Estimates, from a fitted model

Columns: ML-estimated bulk modulus [GPa]; ML-estimated volume per atom [Å³]
Pnma FeHNa₂O₃ | 55, 11.73
Cs₃LiEuGa₂F₁₂ | 31, 17.47
Sm₆AlTl₃ | 54, 28.8
Y₄Ga₁₆Co₃ | 90, 17.42
La₀.₂₅Ca₀.₇₅MnO₃ | 180, 10.81
MgCd₀.₂Pd₀.₈Ag₂ | 100, 16.81
CoIrRuW | 320, 13.47
Ni₅Si₂ | 200, 10.99